# Learned estimates of DFT results (not first-principles results)

With ML-HSE06, we obtain for Ga10 O12 S8 Sn5 [No. 148] a high-frequency dielectric constant of 4.59.
Calculations on barium calcium tungsten oxide [No. 12] with ML-HSE06 yield a high-frequency dielectric constant of 3.99.
Calculations on Cs2 F6 Te1 [No. 225] with ML-r²SCAN yield an ε∞ (r2SCAN) of 2.22.
With ML-r²SCAN, we obtain for Rb2Na2SeS [P4mm] a high-frequency dielectric constant of 3.45.
Calculations on Li7MnO6 [C2/c] with ML-r²SCANh yield a high-frequency dielectric constant of 3.41.
With ML-r²SCAN, we obtain for beta-germanium(IV) bromide an ε∞ (r2SCAN) of 3.21.
With ML-r²SCAN, we obtain for Al2 Se1 Si1 [No. 122] a high-frequency dielectric constant of 8.9.
Calculations on Ag1 Cs1 F6 Fe1 [No. 88] with ML-HSE06 yield a high-frequency dielectric constant of 2.65.
With ML-r²SCAN, we obtain for Ga4 In4 S17 Zn5 [No. 82] an ε∞ (r2SCAN) of 5.60.
Calculations on In1 P2 Sr1 [No. 189] with ML-r²SCAN yield an ε∞ (r2SCAN) of 9.0.
With ML-r²SCAN, we obtain for Ga6 Mg2 O18 Si3 Zn1 [No. 39] a high-frequency dielectric constant of 2.87.
Calculations on CuAlOS [Ama2] with ML-r²SCAN yield a high-frequency dielectric constant of 5.10.
Calculations on Ba2 Ge1 H6 Li3 N5 [No. 15] with ML-HSE06 yield a high-frequency dielectric constant of 3.67.
With ML-HSE06, on the structure from r²SCAN+U, we obtain for O5 P1 W1 [No. 33] a high-frequency dielectric constant of 4.13.
With ML-r²SCAN, we obtain for Br4 Cs1 O1 V1 [No. 5] a high-frequency dielectric constant of 4.18.
Calculations on Al2 Ca3 P4 [No. 15] with ML-r²SCAN yield a high-frequency dielectric constant of 7.59.
With ML-r²SCAN, we obtain for beryllium molybdate [No. 223] an ε∞ (r2SCAN) of 2.38.
With ML-r²SCAN, we obtain for potassium metaarsenite [No. 8] a high-frequency dielectric constant of 2.78.
With ML-r²SCAN, we obtain for Ba4 O10 Sn3 [No. 64] an ε∞ (r2SCAN) of 3.85.
Calculations on Ba3Ti2O5F4 [Pmc21] with ML-HSE06 yield a high-frequency dielectric constant of 3.54.
Calculations on Bi1 F6 La1 [No. 132] with ML-HSE06 yield a high-frequency dielectric constant of 2.67.
With ML-r²SCAN, we obtain for Ge1 S1 Se3 [No. 57] an ε∞ (r2SCAN) of 6.07.
With ML-HSE06, we obtain for PbF2 [Pa-3] a high-frequency dielectric constant of 3.31.
With ML-HSE06, on the structure from r²SCAN+rVV10, we obtain for SnCl2 [P-3m1] a high-frequency dielectric constant (HSE06) of 4.25.